Surrogate-model predictions

| formula | theory | remark | result |
|---|---|---|---|
| W$_{2}$C(101)–Ni(111) interface | ML-predicted r²SCAN+rVV10 | this method has passed no lab check, and failed one on pairs that react | ideal work of separation (W$_{sep}$) 4.28 J m⁻² |
| cubic NdCd(100) deposited on hexagonal PbI$_{2}$(0001) | ML-predicted r²SCAN+rVV10 | this method failed a lab check: work of separation | separation work 1.08 J m⁻² |
| Im-3m Fe(100) on F-43m CdS(100) | ML-predicted r²SCAN+rVV10 | this method failed a lab check: work of separation | separation work 1.94 J m⁻² |
| I-4 Cu2ZnSnS4(100) on I41/a BaWO4(001) | ML-predicted r²SCAN+rVV10 | - | separation work 0.43 J m⁻² |
| hexagonal NbAu$_{2}$(10$\bar{1}$0) deposited on orthorhombic HfSi$_{2}$(021) | ML-predicted r²SCAN+rVV10 | - | separation work 3.63 J m⁻² |
| tetragonal Pt$_{2}$Si(112) deposited on cubic TaIr$_{3}$(100) | ML-predicted r²SCAN+rVV10 | - | separation work 4.59 J m⁻² |
| orthorhombic ScGe$_{2}$(021) deposited on hexagonal V$_{2}$AlC(0001) | ML-predicted r²SCAN+rVV10 | - | separation work 3.95 J m⁻² |
| cubic CoGa(110) deposited on cubic NbFeSb(110) | ML-predicted r²SCAN+rVV10 | this method failed a lab check: work of separation | separation work 3.77 J m⁻² |
| monoclinic TaSb$_{2}$(10$\bar{1}$) deposited on tetragonal Ti$_{2}$N(111) | ML-predicted r²SCAN+rVV10 | - | separation work 2.7 J m⁻² |
| cubic Cu$_{15}$Si$_{4}$(100) deposited on cubic V(100) | ML-predicted r²SCAN+rVV10 | - | separation work 3.81 J m⁻² |
| P63/mcm Ti5Si3(10-10) on P63/mmc MnSb(10-10) | ML-predicted r²SCAN+rVV10 | - | separation work 2.71 J m⁻² |
| cubic ErMg(110) deposited on cubic Rb$_{2}$S(110) | ML-predicted r²SCAN+rVV10 | this method failed a lab check: work of separation | separation work 0.88 J m⁻² |